This document contains no calculations or measurements, only machine-learned estimates of what each named method would give. Some random noise has been added.

With estimated HSE, the binding energy (positive if they attract) (between neutral defects) for the Alᵢ-C(As) complex in As1 Ga1 is 2.0 eV.
For the segregation energy (energy change on moving the dopant from inside the semiconductor to its most stable interface site) for Nb at an interstitial site where EuSi₂ (ThSi2 type) meets Si(110) (remark: an idealized interface), the estimated r²SCAN value is -2.8 eV.
For the Au(111)/SnO₂(110) boundary decorated with 8.2 atoms/nm² of Si (remark: not checked against measurements), estimated r²SCAN gives the relaxed interfacial work of separation as 1.52 J m⁻².
Note that the estimated HSE binding energy (positive if they attract) (between neutral defects) for Ta_Al-Mg_Al in alpha-Al2O3 is about 7.0 eV.
The value we adopt for the estimated r2SCAN+rVV10 separation energy per unit area (after relaxation, impurity kept on the side that minimizes the energy) of MoSi₂(001) coated with Ag(111), with O impurities at 1.2e15 cm⁻² at the boundary (remark: this method has passed no lab check, and failed one on pairs that react) is 0.3 J m⁻².
The estimated r²SCAN result for the relaxed work of adhesion of the In(101)/B-terminated VB₂(0001) interface with 0.43 ML of H (remark: not checked against measurements) is about 0.6 J m⁻².
